# Surrogate-model predictions

formula, space group, method, saturation magnetisation μ_0M_s [T]
Ti2Mo2C3, "R-3m, rhombohedral", ML-DFT (r2SCAN), 0.021